Crystal & Theory & Remark & Work of separation [J/m²] \\
\hline
orthorhombic NiSi(001) with a cubic Na(110) overlayer, coincidence cell 3 & ML-r2SCAN+rVV10 & this method failed a lab check & 1.52 \\
tetragonal BaHI(001) with a cubic KCl(100) overlayer, coincidence cell 2 & ML-r2SCAN+rVV10 & this method failed a lab check & 0.18 \\
tetragonal LiOH(001) with a cubic YSe(100) overlayer & ML-r2SCAN+rVV10 & this method failed a lab check & 0.32 \\
I-4 ZnIn2Se4(100) on Fm-3m ZrN(100) & ML-r2SCAN+rVV10 & this method failed a lab check & 1.23 \\
orthorhombic Na$_2$S$_5$(011) with a cubic LiBr(100) overlayer & ML-r2SCAN+rVV10 & this method failed a lab check & 0.21 \\
tetragonal AcOBr(001) with a hexagonal MoP(10$\bar{1}$0) overlayer & ML-r2SCAN+rVV10 & this method failed a lab check & 0.27 \\
monoclinic HfO$_2$(10$\bar{1}$) with a tetragonal CuAu(110) overlayer & ML-r2SCAN+rVV10 & this method failed a lab check & 1.19 \\
P6/mmm TaB2(10-12) on P63/mmc MoTe2(0001) & ML-r2SCAN+rVV10 & this method failed a lab check & 1.27 \\